* ErSb on Si(001), with segregated Sc: ML-r2SCAN with HSE06 band edges (remark: this method failed a lab check; 4f levels left out) n-SBH 0.30 eV
* NaAsF6 in R-3: ML-r²SCAN εs 4.03
* Zn(10-10)/monolayer PtSe2 contact: ML-r2SCAN+rVV10 unrelaxed work of adhesion 0.50 J m⁻²
* Mo2Zn3Ga in P3: ML-r²SCAN Drude plasma frequency 3.23 eV
* RbCaDyTl2Se6 in P21/c: ML-GW (G0W0 from r2SCAN) (remark: 4f levels left out) estimated bandgap 1.69 eV
* CsSiTe3 in Cc: ML-r2SCAN+rVV10 hole effective mass mh* 1.38 m₀
* Cs4Sr6Cr5Te20 in P2/m: ML-r²SCAN formation energy from the elements -1.08 eV/atom
* CeNiAs in P-6m2: ML-r²SCAN estimated bandgap 0.00 eV
* β-Al0.75In0.25GaO3/β-Al1.5Ga0.5O3 on β-Ga2O3(010): an ML model of a dielectric-dependent hybrid+SOC (remark: this method failed a lab check) ΔEv (first layer relative to the second layer) 0.15 eV
* InSbS3 in Pnma, C on Sb's site, in the growth that favours it most: ML-r2SCAN+rVV10 with HSE06 band edges (remark: further charges may be stable) formation energy (EF = Eg/2) 2.42 eV
* Zn36(CPN)(CN2)35 in Fmm2: ML-DD-RSH-CAM estimated bandgap 5.10 eV
* YInO3–BiAl0.5Y0.5O3 heterointerface grown on GdScO3(001): an ML model of a dielectric-dependent hybrid+SOC (remark: this method failed a lab check) ΔEc (second layer relative to the first layer) -0.96 eV
* AgAlF6 in P-1, (100) face: ML-r²SCAN valence band maximum below the vacuum level 9.54 eV
* TiGeO4 in I41md, aluminum-for-titanium substitution (AlTi): ML-r2SCAN with HSE06 band edges (remark: further charges may be stable) acceptor ionization energy (0/-) 0.51 eV
* N13H22O5 in P-1: ML-HSE estimated bandgap 2.80 eV
* CdGeO3 in Pnma, Cd and Ge on each other's sites, charge: 0: ML-r²SCAN defect formation energy E_form of a closely spaced antisite pair 3.28 eV
* Cu(001) on Na2O(111) (antifluorite structure): ML-r2SCAN+rVV10 with HSE06 band edges n-SBH 2.47 eV
* Zr8ZnCu7Si8 in P1: ML-r²SCAN Drude plasma frequency 2.28 eV
* strontium in silver at 550 K: ML-r²SCAN ΔG_seg (bulk → GB) -0.92 eV
* LaTa3O9 in C2/m, hydrogen in an interstitial position (H_{i}): ML-r2SCAN with HSE06 band edges (remark: further charges may be stable) transition level ε(+/0) measured from the VBM 3.74 eV
* Y3ScZn3Si9Pd8 in Cmcm: ML-r²SCAN G 54 GPa
* Nb6RuAl in Pm-3, (211) face: ML-r²SCAN electron work function 3.94 eV
* RhTe2/monolayer GeS contact: ML-r2SCAN+rVV10 with HSE06 band edges (remark: this method failed a lab check) n-SBH 1.71 eV
* V3Pt/AlP(001): ML-r2SCAN with HSE06 band edges (remark: this method failed a lab check) n-SBH 0.70 eV
* BiCrTeO6 in P-31c: ML-r2SCAN+U and HSE06 εs 22.0
* Mg4Ca4Zn7GeSe16 in I-4: ML-r²SCAN formation energy from the elements -1.26 eV/atom
* Br6Rh3Pd in P21/m: ML-r²SCAN incompressibility 25.3 GPa
* CaLaGaGeTe2 in R-3m: ML-HSE estimated bandgap 0.25 eV
* ZnCdSe (Zn fraction 0.25)–In0.125Al0.875As0.0625Sb0.9375 heterointerface grown on Zn0.125Cd0.875Se(001): ML-HSE06+SOC (remark: this method failed a lab check) ΔEv (first layer relative to the second layer) -1.26 eV
* Au(111) coating on LaAlO3(11−20) (rhombohedral perovskite structure): ML-r2SCAN+rVV10 (remark: this method failed a lab check) work of separation W_sep 0.83 J m⁻²
* TaCr4Pt in F-43m: ML-r²SCAN formation energy from the elements 0.06 eV/atom
* crystalline HfMoC2/a-HfO2 interface: ML-r²SCAN (remark: a learned potential made the glass; this method failed a lab check) effective work function of the metal on the dielectric 4.15 eV